ML estimates

Q: What does ML-DFT-r2SCAN give for Y<sub>2</sub>ZrIrP<sub>2</sub>O<sub>2</sub> (P-4m2, #115)?
A: The absorption of a small sphere in water (400 to 700 nm) is 9.2 μm²/μm³.

Task: estimate the ML-DFT-r2SCAN result for TiV<sub>2</sub>Fe<sub>6</sub>B<sub>10</sub>W<sub>3</sub> (P-3m1, #164).
Answer: interband ε2 (0.5 eV) 74